| formula | symmetry | system | functional | remark | result |
|---|---|---|---|---|---|
| Al4CaBaO8 | Imm2 | - | ML-r2SCAN meta-GGA | - | hole mass 6 m_e |
| amorphous AlCuTaZr (atomic ratio Al:Cu:Ta:Zr = 40:37:13:10) | - | - | ML-r2SCAN meta-GGA | a learned potential made the glass | formation energy -0.2 eV/atom |
| VPt2/3C-SiC (110) metal-semiconductor junction | - | - | ML-r²SCAN with HSE06 band edges | this method failed a lab check | electron barrier 0.7 eV |
| Mg5BaAs4 | P-3m1 | - | ML-r2SCAN meta-GGA | - | electron effective mass 0.4 electron masses |
| SrSnxTi1−xO3 (x = 0.5)/LaInO3 interface, strained to SrTiO3 (001) | - | - | an ML model of a dielectric-dependent hybrid + spin-orbit coupling | this method failed a lab check | hole barrier from the first layer into the second -0.6 eV |
| rhombohedral Sm3ScO6 | No. 148 | Sc–Sm antisite pair, charge: 0 | ML-r2SCAN meta-GGA | - | energy to exchange two nearby atoms 0.7 eV |
| GdSiSe3 | P2_1/c | Gd vacancy, at the allowed chemical potentials that minimize its formation energy | ML-r²SCAN+rVV10 with HSE06 band edges | further charges may be stable | formation energy with Fermi level in mid gap 0.8 eV |
| AgC3Rh2H6S | P-1 | Mn incorporated on the Rh sublattice | ML-HSE06 hybrid DFT | further charges may be stable | transition level above valence band (0/-1) 1.2 eV |
| Ag2Nb2RbK3Te8 | P1 | - | ML-r²SCAN+rVV10 | - | formation energy -0.7 eV per atom |
| Ti6Li2O11 | C2/m | - | ML-r2SCAN meta-GGA | - | shear modulus 71 GPa |
| Rh10Ir6Ga5Zn3 | Pm | - | ML-r2SCAN meta-GGA | - | shear modulus 103 GPa |
| La2Pt2In | P4/mbm | (110) surface | ML-r2SCAN meta-GGA | - | surface energy 1.1 J/m² |
| Eu4MgC3P2 | I-4m2 | - | ML-r2SCAN meta-GGA | - | formation energy -0.7 eV per atom |
| Pb4Cu3V3Rb6O18 | P-1 | - | ML-HSE06 hybrid DFT | - | predicted band gap 3.0 eV |
| W2TaB (111) | Cmcm | - | ML-r2SCAN meta-GGA | - | work function 4.7 eV |
| Al17O21N3 | P1 | C incorporated on the O sublattice | ML-HSE06 hybrid DFT | further charges may be stable | transition level above valence band (+1/0) 1.9 eV |
| orthorhombic BaTiO3 (100) with a rhombohedral AlF3 (11-20) overlayer | - | - | ML-r²SCAN+rVV10 with HSE06 band edges | - | valence offset (film less substrate) -4.3 eV |
| amorphous Al–Si–Hf–O (24.7 at.% Al, 7.5 at.% Si, 5.2 at.% Hf and 62.5 at.% O) | - | - | ML-r²SCAN with HSE06's shift | a learned potential made the glass; this method failed a lab check | predicted Tauc gap 6.1 eV |
| Re | P63/mmc | dilute Cu solute | ML-r2SCAN meta-GGA | - | heat of solution from its element 0.7 eV |
| Zn9Hf2Sc | R-3m | - | ML-r2SCAN meta-GGA | - | bulk modulus 111 GPa |
| Ge channel with an a-Ho0.7Ta0.3O1.8 dielectric | - | - | ML-r²SCAN with hybrid band edges | a learned potential made the glass; this method failed a lab check; 4f levels left out | electron barrier 2.5 eV |
| Ti3Ni2O8 (10-14) | R-3m | - | ML-r2SCAN meta-GGA | - | surface energy 0.8 J/m² |
| amorphous Mg–Hf–Ta–O (23.2 at.% Mg, 15.5 at.% Hf, 2 at.% Ta and 59.3 at.% O) | - | - | ML-r²SCAN+rVV10 | a learned potential made the glass | formation energy -3.3 eV/atom |
| CdCuTi4 | P4/mmm | - | ML-r2SCAN meta-GGA | - | shear modulus 53 GPa |